Estimates for ideal, clean interfaces

We ran estimated r2SCAN+rVV10 on hexagonal PtSn (10$\bar{1}$1)/tetragonal CaHBr (001) (remark: this method failed a lab check: work of separation) and found that its work of separation (WoS) is 0.37 J/m^2.
When I4/m Nb5Se4(110) on I4/mmm Sr3Ti2O7(001) is calculated with estimated r2SCAN+rVV10 (remark: this method failed a lab check: work of separation), the work of separation (WoS) is 0.8 J/m^2.
We ran estimated r2SCAN+rVV10 on tetragonal Mo$_{2}$N (001)/cubic ZrOS (100) (remark: this method failed a lab check: work of separation) and found that its work of separation (WoS) is 1.93 J/m^2.
We ran estimated r2SCAN+rVV10 on tetragonal K$_{2}$PdCl$_{4}$ (111)/tetragonal LaOCl (001) and found that its work of separation (WoS) is 0.27 J/m^2.
We ran estimated r2SCAN+rVV10 on a Pt (001) coating on anti-anatase-type Mo$_{2}$N (001) (remark: this method has passed no lab check, and failed one on pairs that react) and found that its interfacial cleavage energy is 4.2 J/m^2.
We ran estimated r2SCAN+rVV10 on cubic Nb (111)/rhombohedral RbLuSe$_{2}$ (10$\bar{1}$4) (remark: this method failed a lab check: work of separation) and found that its work of separation (WoS) is 1.25 J/m^2.
We ran estimated r2SCAN+rVV10 on Pm-3m NiAl(110) on R-3m RbLuS2(10-14) (remark: this method failed a lab check: work of separation) and found that its work of separation (WoS) is 0.73 J/m^2.
We ran estimated r2SCAN+rVV10 on cubic NiAl (111)/hexagonal ThNi$_{2}$ (10$\bar{1}$1) and found that its work of separation (WoS) is 3.42 J/m^2.
We ran estimated r2SCAN+rVV10 on P63/mmc Dy(0001) on F-43m BN(110) (remark: this method failed a lab check: work of separation) and found that its work of separation (WoS) is 2.51 J/m^2.
We ran estimated r2SCAN+rVV10 on hexagonal TaS$_{2}$ (0001)/hexagonal NbN (10$\bar{1}$2) and found that its work of separation (WoS) is 2.65 J/m^2.
When trigonal Sb$_{2}$Te (0001)/monoclinic HfSe$_{3}$ (001) is calculated with estimated r2SCAN+rVV10 (remark: this method failed a lab check: work of separation), the work of separation (WoS) is 0.32 J/m^2.
When orthorhombic PtGe$_{2}$ (101)/hexagonal C (0001) is calculated with estimated r2SCAN+rVV10, the work of separation (WoS) is 0.39 J/m^2.
When hexagonal Zr$_{5}$Al$_{3}$C (10$\bar{1}$0)/cubic NaCl (100) is calculated with estimated r2SCAN+rVV10 (remark: this method failed a lab check: work of separation), the work of separation (WoS) is 0.38 J/m^2.
When cubic InTe (100)/cubic ScNiSb (100) is calculated with estimated r2SCAN+rVV10 (remark: this method failed a lab check: work of separation), the work of separation (WoS) is 1.64 J/m^2.
When orthorhombic SrSn (111)/trigonal CaMg$_{2}$N$_{2}$ (0001) is calculated with estimated r2SCAN+rVV10 (remark: this method failed a lab check: work of separation), the work of separation (WoS) is 0.72 J/m^2.
We ran estimated r2SCAN+rVV10 on cubic Fe (110)/cubic PtAl (110) and found that its work of separation (WoS) is 3.52 J/m^2.